Calculated results with some random noise added

Q: What does approximate HSE06 give for a complex of a B dopant on a Si site and a Cl dopant on a C site in 4H-silicon carbide?
A: The binding energy Eb for B_{Si}′ + Cl_{C}^••• -> (B_{Si}–Cl_{C})^•• (> 0 is attractive) is 3.05 eV.

Task: estimate the approximate HSE06 result for Al on Si's site next to interstitial H in diamond cubic Si (Fd-3m).
Answer: binding energy Eb for EF at midgap (> 0 is attractive) 0.76 eV

Task: estimate the approximate HSE06 result for a complex of a Sc dopant on a Zr site and a Si dopant on a Zr site in monoclinic zirconia (P2_1/c) (remark: some electrons of Sc_Zr–Si_Zr(-3) may be the host's own; some electrons of Si_Zr(-2) may be the host's own).
Answer: binding energy Eb for Sc_{Zr}′ + Si_{Zr}′′ -> (Sc_{Zr}–Si_{Zr})′′′ (> 0 is attractive) -0.01 eV

Q: What does approximate HSE06 give for Ti on Hf's site next to Y on Hf's site in monoclinic HfO2 (P21/c) (remark: the host may rearrange around Ti_Hf–Y_Hf(+1))?
A: The binding energy Eb for Ti_{Hf}^• + Y_{Hf}^× -> (Ti_{Hf}–Y_{Hf})^• (> 0 is attractive) is 0.55 eV.

Q: What does approximate HSE06 give for Zn on Ga's site next to interstitial F in wurtzite GaN (P63mc) (remark: Zn_Ga–F_i(+1) can rearrange into a lower defect; Zn_Ga–F_i can rearrange into a lower defect; F_i can rearrange into a lower defect)?
A: The binding energy Eb for Zn_{Ga}^× + F_{i}^• -> (Zn_{Ga}–F_{i})^• (> 0 is attractive) is 0.73 eV.

Task: estimate the approximate HSE06 result for a complex of an Y dopant on an Al site and an Al monovacancy in sapphire (alumina) (remark: Y_Al–v_Al can rearrange into a lower defect; v_Al can rearrange into a lower defect).
Answer: binding energy Eb for Y_{Al}^× + V_{Al}′′′ -> (Y_{Al}–V_{Al})′′′ (> 0 is attractive) 0.8 eV

Q: What does approximate HSE06 give for F on O's site next to a vacancy of O in HfZrO4 (Pc) (an ordered alloy)?
A: The binding energy Eb for F_{O}^• + V_{O}^• -> (F_{O}–V_{O})^•• (> 0 is attractive) is -0.02 eV.